# Learned estimates of DFT results for real and hypothetical materials

formula  theory  remark  result
ThS2(001) on a Sr2TiO4(110) substrate  ML-r2SCAN+rVV10 with HSE06 band edges  -  valence band discontinuity ΔEv (positive if higher in ThS2) 2.09 eV
NdOBr(001) on a KPrTe2(10-14) substrate  ML-r2SCAN+rVV10 with HSE06 band edges  4f levels left out  valence band discontinuity ΔEv (positive if higher in NdOBr) -3.06 eV
monoclinic BiVO4(010) on a rhombohedral Al2O3(01-12) substrate  ML-r2SCAN+rVV10 with HSE06 band edges  -  valence band discontinuity ΔEv (positive if higher in BiVO4) 0.70 eV
ScNbO4(110) on a BaMgF4(010) substrate  ML-r2SCAN+rVV10 with HSE06 band edges  -  valence band discontinuity ΔEv (positive if higher in ScNbO4) 2.70 eV
P-43m Cu3NbS4(110) on Pm-3m SrZrO3(110)  ML-r2SCAN+rVV10 with HSE06 band edges  -  valence band discontinuity ΔEv (positive if higher in Cu3NbS4) 1.70 eV
La2O2Se(0001) on a t-ZrO2(100) substrate  ML-r2SCAN+rVV10 with HSE06 band edges  -  valence band discontinuity ΔEv (positive if higher in La2O2Se) 1.84 eV
MgI2(0001) on an InP(111)A substrate, lattice match 3  ML-r2SCAN+rVV10 with HSE06 band edges  -  valence band discontinuity ΔEv (positive if higher in MgI2) -2.33 eV
HgF2(111) on a TaON(100) substrate  ML-r2SCAN+rVV10 with HSE06 band edges  -  valence band discontinuity ΔEv (positive if higher in HgF2) -1.54 eV
InGa3N4(010) [wurtzite (11-20)] on a MoO3(100) substrate  ML-r2SCAN+rVV10 with HSE06 band edges  -  valence band discontinuity ΔEv (positive if higher in InGa3N4) 2.48 eV
MoSe2(0001) on a BaSrTi2O6(110) [perovskite (100)] substrate  ML-r2SCAN+rVV10 with HSE06 band edges  -  valence band discontinuity ΔEv (positive if higher in MoSe2) 1.61 eV
V2O5(001) on a ScAlN2(100) [wurtzite (11-20)] substrate  ML-r2SCAN+rVV10 with HSE06 band edges  -  valence band discontinuity ΔEv (positive if higher in V2O5) -1.76 eV
I-42m Cu2CdSiTe4(110) on Ima2 Ca2Al2O5(010)  ML-r2SCAN+rVV10 with HSE06 band edges  -  valence band discontinuity ΔEv (positive if higher in Cu2CdSiTe4) 2.50 eV
InP(110) on a SiC(100) (F-43m) substrate  ML-r2SCAN+rVV10 with HSE06 band edges  -  valence band discontinuity ΔEv (positive if higher in InP) 0.81 eV
GdNbO4(22-1) on a KAuO2(011) substrate  ML-r2SCAN+rVV10 with HSE06 band edges  4f levels left out  valence band discontinuity ΔEv (positive if higher in GdNbO4) -0.78 eV
Fdd2 Au2O3(110) on P63/mmc K3P(10-10)  ML-r2SCAN+rVV10 with HSE06 band edges  -  valence band discontinuity ΔEv (positive if higher in Au2O3) -0.87 eV
BaF2(110) on a FeAs2(101) substrate  ML-r2SCAN+rVV10 with HSE06 band edges  -  valence band discontinuity ΔEv (positive if higher in BaF2) -4.40 eV
P4/nmm SnO(001) on Fm-3m Na2S(111)  ML-r2SCAN+rVV10 with HSE06 band edges  -  valence band discontinuity ΔEv (positive if higher in SnO) 0.63 eV
AgCu2PS4(010) on a DyCl3(010) substrate  ML-r2SCAN+rVV10 with HSE06 band edges  4f levels left out  valence band discontinuity ΔEv (positive if higher in AgCu2PS4) 2.48 eV
ScN(100) on a cubic C(111) substrate  ML-r2SCAN+rVV10 with HSE06 band edges  -  valence band discontinuity ΔEv (positive if higher in ScN) 0.69 eV
ZrSiO4(100) on a La2SiO5(100) substrate  ML-r2SCAN+rVV10 with HSE06 band edges  -  valence band discontinuity ΔEv (positive if higher in ZrSiO4) -0.75 eV
Sc4C3(110) on a Si2CN4(100) substrate  ML-r2SCAN+rVV10 with HSE06 band edges  -  valence band discontinuity ΔEv (positive if higher in Sc4C3) 3.35 eV
NaI(100) on a BaHfN2(001) substrate  ML-r2SCAN+rVV10 with HSE06 band edges  -  valence band discontinuity ΔEv (positive if higher in NaI) -1.94 eV
BeO(10-10) on a WSe2(0001) substrate  ML-r2SCAN+rVV10 with HSE06 band edges  -  valence band discontinuity ΔEv (positive if higher in BeO) -3.39 eV
HfGeO4(001) on a ScN(100) substrate  ML-r2SCAN+rVV10 with HSE06 band edges  -  valence band discontinuity ΔEv (positive if higher in HfGeO4) -3.56 eV
Fm-3m SrF2(111) on P21/c Sr2Ga2O5(001)  ML-r2SCAN+rVV10 with HSE06 band edges  -  valence band discontinuity ΔEv (positive if higher in SrF2) -3.04 eV
Ba2HfS4(001) on a Pb2ZrTiO6(110) [perovskite (100)] substrate, lattice match 2  ML-r2SCAN+rVV10 with HSE06 band edges  -  valence band discontinuity ΔEv (positive if higher in Ba2HfS4) 0.76 eV
Sr2Ta2O7(010) on a Ba2TiO4(10-1) substrate  ML-r2SCAN+rVV10 with HSE06 band edges  -  valence band discontinuity ΔEv (positive if higher in Sr2Ta2O7) -0.86 eV
ZnSnF6(01-12) on a CdSnAs2(110) substrate  ML-r2SCAN+rVV10 with HSE06 band edges  -  valence band discontinuity ΔEv (positive if higher in ZnSnF6) -5.40 eV
SrCN2(01-12) on an AlGaAs2(100) [zincblende (110)] substrate, lattice match 3  ML-r2SCAN+rVV10 with HSE06 band edges  -  valence band discontinuity ΔEv (positive if higher in SrCN2) -2.48 eV
Pmn21 Cu3PSe4(010) on Fd-3m Si(100), fit 2  ML-r2SCAN+rVV10 with HSE06 band edges  -  valence band discontinuity ΔEv (positive if higher in Cu3PSe4) 0.05 eV
Nd2O2Te(103) on a Ga2AsP(001) [zincblende (100)] substrate, lattice match 4  ML-r2SCAN+rVV10 with HSE06 band edges  4f levels left out  valence band discontinuity ΔEv (positive if higher in Nd2O2Te) -0.47 eV
ScPtSb(110) on a MgF2(110) substrate  ML-r2SCAN+rVV10 with HSE06 band edges  -  valence band discontinuity ΔEv (positive if higher in ScPtSb) 7.04 eV